Surrogate-model predictions

{"compound": "4H-SiC", "system": "Si monovacancy with substitutional As on the C site as its nearest neighbour", "method": "estimated HSE06", "remark": "shallow levels aren't counted", "distance of the 0/-1 level below the conduction band [eV]": 1.4}
{"compound": "α-Al2O3", "system": "nickel interstitial beside silicon in place of one aluminum atom", "method": "estimated HSE06", "remark": "shallow levels aren't counted", "transition level below conduction band (+4/+3) [eV]": 7.82}
{"compound": "rutile GeO2", "space_group": "P42/mnm", "system": "Si_O substitution beside Mn substituting for Ge", "method": "ML-predicted HSE06", "complex binding energy with E_F at the conduction band's bottom [eV]": -0.04}
{"compound": "alpha-quartz SiO2", "system": "complex of a Ca_Si substitution and an extra, interstitial copper atom", "method": "ML-predicted HSE06", "remark": "shallow levels aren't counted", "E(-1/-3) − E_VBM [eV]": 7.44}
{"compound": "β-Ga2O3", "system": "germanium in place of one gallium atom next to an oxygen atom occupying a gallium site", "method": "ML-HSE06", "binding energy of the +3 complex [eV]": -0.37}
{"compound": "h-BN", "space_group": "P63/mmc", "system": "1NN complex of Hf on the B sublattice with Si occupying one N site", "method": "surrogate HSE06", "energy gain upon Hf_B(+1) + Si_N(+1) → Hf_B–Si_N(+2) [eV]": -0.19}
{"compound": "tetragonal ZrO2", "system": "interstitial Te atom with charge +2", "method": "estimated r2SCAN", "long-range migration barrier [eV]": 1.49}
{"compound": "TiO2", "system": "mobile interstitial Se in charge state 0, rutile", "method": "ML-estimated r2SCAN", "long-range migration barrier [eV]": 1.02}
{"compound": "monoclinic HfO2", "system": "single Lu atom replacing Hf next to C substituting for Hf", "method": "ML-estimated HSE06", "binding energy (positive if they attract) (C_Hf(+2) + Lu_Hf(0) → C_Hf–Lu_Hf(+2)) [eV]": 1.12}
{"compound": "2H-WS2", "space_group": "P63/mmc", "system": "interstitial Fe atom directly beside the Al_W substitutional defect", "method": "ML-predicted HSE06", "binding energy (positive if they attract) (Al_W(-1) + Fe_i(+2) → Al_W–Fe_i(+1)) [eV]": 1.65}
{"compound": "diamond-cubic Ge", "space_group": "Fd-3m", "system": "complex of silicon replacing a germanium atom and tellurium on the germanium site", "method": "estimated HSE06", "association energy for Si_Ge(0) + Te_Ge(+2) → Si_Ge–Te_Ge(+2) [eV]": -0.08}
{"compound": "In0.5Ga0.5As, with In and Ga in alternate (001) planes (the real alloy is mostly random)", "system": "Sn at a site normally held by In directly beside N substituting for As", "method": "estimated HSE06", "pair binding energy for a Fermi level at mid-gap [eV]": -0.16}
{"compound": "rhombohedral LaAlO3", "system": "nearest-neighbor pair of an extra, interstitial nickel atom and a tungsten atom occupying a lanthanum site", "method": "ML-estimated HSE06", "binding energy of the +4 complex [eV]": 0.18}
{"compound": "wurtzite AlN", "system": "As occupying one N site adjacent to the Mn_i defect", "method": "estimated HSE06", "binding energy (positive if they attract) (Fermi level at the valence band's top) [eV]": -1.34}
{"compound": "cubic Y2O3", "space_group": "Ia-3", "system": "F on O's site next to interstitial Ni", "method": "ML-estimated HSE06", "remark": "shallow levels aren't counted", "transition level above valence band (+2/+1) [eV]": 2.72}
{"compound": "fluorite CaF2", "system": "complex of the Ni_i defect and substitutional P on the Ca site at nearest-neighbour separation", "method": "ML-estimated HSE06", "remark": "shallow levels aren't counted", "transition level above valence band (+3/+2) [eV]": 3.14}
{"compound": "wurtzite BeO", "space_group": "P63mc", "system": "Ti on Be's site next to interstitial Cu", "method": "estimated HSE06", "binding energy (positive if they attract) (Ti_Be(0) + Cu_i(+1) → Ti_Be–Cu_i(+1)) [eV]": 1.08}
{"compound": "zinc-blende BAs", "system": "Sb(B) diffusing via V(B) carrying total charge +1", "method": "estimated r2SCAN", "migration barrier [eV]": 4.31}
{"compound": "AlAs", "space_group": "F-43m", "system": "migration of interstitial C, zinc-blende, charge +2", "method": "ML-estimated r2SCAN", "activation energy for migration [eV]": 0.9}
{"compound": "ZnO", "space_group": "P63mc", "system": "migration of interstitial H, wurtzite, charge -1", "method": "surrogate r2SCAN", "migration energy [eV]": 1.2}
{"compound": "InGaZnO4", "space_group": "P2/m", "system": "Li_Ga-Fe_i pair, an ordered alloy", "method": "ML-predicted HSE06", "binding energy (attraction positive) for Li_Ga(-1) + Fe_i(+2) → Li_Ga–Fe_i(+1) [eV]": 3.19}
{"compound": "2H-MoS2", "space_group": "P63/mmc", "system": "complex of a Mn_Mo substitution and a Mo interstitial", "method": "ML-estimated HSE06", "pair binding energy (Mn_Mo(0) + Mo_i(+2) → Mn_Mo–Mo_i(+2)) [eV]": 0.69}
{"compound": "HfZrO4", "space_group": "Pc", "system": "nearest-neighbour pair of Si at a site normally held by O and Sr substituting for Zr, an ordered alloy", "method": "ML-predicted HSE06", "remark": "shallow levels aren't counted", "CBM-referenced depth of ε(-3/-4) [eV]": 1.55}
{"compound": "Sc2O3", "system": "substitutional Br on the O sublattice diffusing with a O vacancy in the +1 charge state, bixbyite", "method": "ML-estimated r2SCAN", "migration barrier [eV]": 2.93}